Rough figures, taken from calculations and perturbed at random

According to approximate r²SCAN, diffusion of interstitial gold in tetragonal tin monoxide (q=+1) has an Em in the (0 0 1) plane of 0.64 eV.